Co3InO6 [Ia-3]; ML-r2SCAN (remark: without LO-TO splitting); highest zone-center phonon: 689 cm⁻¹